Estimates, from a fitted model

For each compound: ML-estimated static relative permittivity; ML-estimated enthalpy of formation [eV per atom]; ML-estimated Debye temperature [K]
Ba₄GdB₃O₁₀ (#8) 12 -3.20 336
Lu₀.₉La₀.₁F₃ (#62) 11 -4.38 347
CaFe₂C₂N₂O₁₂ 10 -1.36 384
B₃K 10 -0.11 650
Mn₀.₄VZn₁.₆AsO₇ 9 -1.93 384
FeHfF₆ 5.6 -3.39 302
Ba2NdNbTe6 25 -1.36 165
Cd₃Ag₆H₈C₄S₂O₁₀ 10 -0.71 222
Nd2V6H6O15 13 -2.35 485
Ba₀.₂Sr₀.₈ZrO₃ 40 -3.68 539
MnZn(GaO₂)₄ 10 -2.20 511
Cu1.9Mn0.1DyNbCe0.018O6.04 18 -2.39 406
BaCS3 9 -1.13 206
SmSnO₃ 19 -2.79 356
Cd3(BiO3)2 18 -1.23 246
GdIO 12 -2.96 199